Surrogate-model predictions

1. orthorhombic SrSn(001) deposited on WC-type MoP(10-11): ML-r2SCAN+rVV10 work of separation 1.8 J/m²
2. monoclinic Pt3Si(11-1) deposited on TiSi2(010) [Fddd]: ML-r2SCAN+rVV10 work of separation 3.87 J/m²
3. Pm-3m SrHg(111) on Im-3m Fe(110): ML-r2SCAN+rVV10 work of separation 2.19 J/m²
4. Pm-3m TiTc(110) on Pnma Co2Si(101): ML-r2SCAN+rVV10 work of separation 4.97 J/m²
5. tetragonal TiAl3(112) deposited on cubic HoTl(110): ML-r2SCAN+rVV10 work of separation 2.2 J/m²
6. Pm-3m TaIr3(100) on Fm-3m RbF(100): ML-r2SCAN+rVV10 (remark: this method failed a lab check: work of separation) work of separation 1.05 J/m²
7. pyrochlore Bi2Ir2O7(100) deposited on CsCl-type YbIn(100): ML-r2SCAN+rVV10 work of separation 3.14 J/m²
8. Imm2 Cu2SnTe3(010) on P63/m Nb3S4(10-10): ML-r2SCAN+rVV10 work of separation 1.2 J/m²